{"compound": "YRhGaGe3", "space_group": "C2/m", "method": "ML-r²SCAN+rVV10", "estimated band-gap energy [eV]": 0.00}